Estimates, from a fitted model

For each compound: ML-estimated lattice constant a [Å]; ML-estimated enthalpy of formation [eV/atom]; ML-estimated characteristic Debye temperature [K]; ML-estimated hardness [HV]
BaAlCuSb2 (#139) | 4.66 -0.62 241 289
AuFe2 (#194) | 3.39 0.08 266 298
Ta2SiRu3 (#194) | 5.02 -0.51 338 1226
GeTi2 (#140) | 6.5 -0.66 487 1133
CrFeNiSi (#225) | 5.75 -0.30 447 682
YInCu (#189) | 7.4 -0.48 291 404
LiTm0.9Yb0.1F4 (#145) | 6.4 -4.03 372 314
I-4 AlZnGaO4 | 7.1 -2.59 526 928